# Properties predicted by machine learning for possibly hypothetical materials (not first-principles results)

When 1L BiOI contacted by Sn (101) is calculated with ML-r2SCAN+rVV10 with HSE06 band edges (remark: this method failed a lab check), the electron barrier height is -0.4 eV.
When 1L SnSe contacted by Pb (111) is calculated with ML-r2SCAN+rVV10 with HSE06 band edges (remark: this method failed a lab check), the electron barrier height is 0.6 eV.
When 1L SnO contacted by Nb2CS2 is calculated with ML-r2SCAN+rVV10 with HSE06 band edges (remark: this method failed a lab check), the electron barrier height is 3.1 eV.
When 1L PtTe2 contacted by Sn (100) is calculated with ML-r2SCAN+rVV10 with HSE06 band edges (remark: this method failed a lab check), the electron barrier height is 0.7 eV.